Approximate values from a learned model for real and hypothetical materials:

With ML-DFT (r2SCAN), we obtain for the (100) face of ZnSe (zinc selenide) (F$\bar{4}$3m) (from the bulk band edges) an E$_{vac}$ − E$_{VBM}$ of 5.59 eV.
With ML-r2SCAN+rVV10, we obtain for the (001) surface of C5H7N11O6 (P-1) (from the bulk band edges) an E$_{vac}$ − E$_{VBM}$ of 6.74 eV.
With ML-hybrid DFT (HSE06), we obtain for Mg$_2$O$_5$W (201) (C2/m) (from the bulk band edges) an E$_{vac}$ − E$_{VBM}$ of 8.39 eV.
With ML-hybrid DFT (HSE06), we obtain for Cu$_2$La$_2$O$_5$ (101) (Pnma) (from the bulk band edges) an E$_{vac}$ − E$_{VBM}$ of 5.11 eV.
With ML-hybrid DFT (HSE06), we obtain for KBH$_4$·H$_2$O (010) (P2$_1$/c) (from the bulk band edges) an E$_{vac}$ − E$_{VBM}$ of 7.77 eV.
Calculations on Ho$_2$S$_2$Se (110) (I4$_1$md) (from the bulk band edges) with ML-hybrid DFT (HSE06) (remark: 4f levels left out) yield an E$_{vac}$ − E$_{VBM}$ of 5.96 eV.
With ML-hybrid DFT (HSE06), we obtain for Al$_2$As$_4$Ba$_3$ (101) (Pnma) (from the bulk band edges) an E$_{vac}$ − E$_{VBM}$ of 3.17 eV.
With ML-hybrid DFT (HSE06), we obtain for Co$_3$Mn$_2$Pt$_3$S$_8$ (100) (P2$_1$/c) (from the bulk band edges) an E$_{vac}$ − E$_{VBM}$ of 5.95 eV.
Calculations on the (100) face of Sc$_2$O$_3$ (scandium oxide) (Pbcn) (from the bulk band edges) with ML-hybrid DFT (HSE06) yield an E$_{vac}$ − E$_{VBM}$ of 6.28 eV.
With ML-hybrid DFT (HSE06), we obtain for the (201) face of CdMoTeO$_6$ (cadmium telluromolybdate) (P$\bar{4}$2$_1$m) (from the bulk band edges) an E$_{vac}$ − E$_{VBM}$ of 8.17 eV.
With ML-r2SCAN+rVV10, we obtain for Ba$_4$CaS$_5$ (10$\bar{1}$7) (R$\bar{3}$m) (from the bulk band edges) an E$_{vac}$ − E$_{VBM}$ of 4.59 eV.
Calculations on the (011) face of NaYSiO$_4$ (sodium yttrium orthosilicate) (P2$_1$/c) (from the bulk band edges) with ML-hybrid DFT (HSE06) yield an E$_{vac}$ − E$_{VBM}$ of 6.34 eV.
Calculations on BC$_2$P (110) (I$\bar{4}$2d) (from the bulk band edges) with ML-hybrid DFT (HSE06) yield an E$_{vac}$ − E$_{VBM}$ of 6.39 eV.
Calculations on the (101) face of SiTe$_2$ (silicon ditelluride) (I$\bar{4}$2d) (from the bulk band edges) with ML-r2SCAN+rVV10 yield an E$_{vac}$ − E$_{VBM}$ of 5.53 eV.
Calculations on the (001) surface of Ni3Fe4(VO4)6 (P-1) (from the bulk band edges) with ML-r2SCAN+U yield an E$_{vac}$ − E$_{VBM}$ of 7.35 eV.
With ML-r2SCAN+rVV10, we obtain for the (120) face of Al$_2$S$_3$ (aluminum sulfide) (Pnma) (from the bulk band edges) an E$_{vac}$ − E$_{VBM}$ of 6.97 eV.
With ML-hybrid DFT (HSE06), we obtain for OP$_2$RaSr$_3$ (20$\bar{1}$) (Cm) (from the bulk band edges) an E$_{vac}$ − E$_{VBM}$ of 2.87 eV.
Calculations on Ga$_7$InSb$_8$ (100) (F$\bar{4}$3m) (from the bulk band edges) with ML-r2SCAN+rVV10 yield an E$_{vac}$ − E$_{VBM}$ of 4.45 eV.
With ML-hybrid DFT (HSE06), we obtain for the (010) surface of SrZr5O11 (P21/c) (from the bulk band edges) an E$_{vac}$ − E$_{VBM}$ of 7.53 eV.
Calculations on C$_4$H$_6$N$_{10}$ (010) (P2$_1$/c) (from the bulk band edges) with ML-r2SCAN+rVV10 yield an E$_{vac}$ − E$_{VBM}$ of 6.21 eV.
Calculations on the (101) surface of CeZrF7 (P21) (from the bulk band edges) with ML-hybrid DFT (HSE06) yield an E$_{vac}$ − E$_{VBM}$ of 7.50 eV.
Calculations on Cd$_2$MgS$_3$ (100) (Cmc2$_1$) (from the bulk band edges) with ML-DFT (r2SCAN) yield an E$_{vac}$ − E$_{VBM}$ of 6.65 eV.
Calculations on the (010) surface of BeSO4 (Cmcm) (from the bulk band edges) with ML-hybrid DFT (HSE06) yield an E$_{vac}$ − E$_{VBM}$ of 10.07 eV.
With ML-hybrid DFT (HSE06), we obtain for the (10$\bar{1}$) face of PtAs$_2$ (platinum diarsenide) (P2$_1$/c) (from the bulk band edges) an E$_{vac}$ − E$_{VBM}$ of 5.36 eV.